Predictions of a model fitted to DFT for known or invented materials (not simulated directly)

We ran ML-r²SCAN on the TaDyCa2O6 (100) surface [P21/c, no. 14] (from the bulk band edges) (remark: 4f levels left out) and found that its ionization potential is 6.37 eV. We ran ML-HSE on the Y2EuO4Cl (114) surface [P4/mmm, no. 123] (from the bulk band edges) and found that its ionization potential is 6.26 eV. When a (111) slab of ruthenium(IV) oxide (RuO2) [Pa-3, no. 205] (from the bulk band edges) is calculated with ML-r²SCAN, the ionization potential is 6.16 eV. We ran ML-r²SCAN+U on the (10-1) surface of Ca2TlV2Cu4O10 [P-1] (from the bulk band edges) and found that its ionization potential is 4.98 eV. We ran ML-r²SCAN+rVV10 on the TaCsS3 (110) surface [Cmc21, no. 36] (from the bulk band edges) and found that its ionization potential is 4.95 eV. When the V2TiAlO6 (01-18) surface [R3, no. 146] (from the bulk band edges) is calculated with ML-HSE, the ionization potential is 4.93 eV. When the Ag3CsTe2 (001) surface [C2/m, no. 12] (from the bulk band edges) is calculated with ML-HSE, the ionization potential is 2.69 eV. When the (010) surface of As8Se9S3 [Pca21] (from the bulk band edges) is calculated with ML-r²SCAN+rVV10, the ionization potential is 5.51 eV.